Properties predicted by machine learning for known or invented materials (not calculations)

ML-r²SCAN run on monoclinic Sr3AuZn3 in C2/m finished: Drude plasma frequency = 3.03 eV
ML-r²SCAN run on orthorhombic Al7SiNi7Mo in Pma2 finished: Drude plasma frequency = 3.75 eV
ML-r2SCAN+rVV10 run on monoclinic Ta3Cu6Sn4Te15S3 in P2/c finished: Drude plasma frequency = 1.45 eV
ML-r²SCAN run on monoclinic Fe4PtGa in Cm finished: Drude plasma frequency = 5.10 eV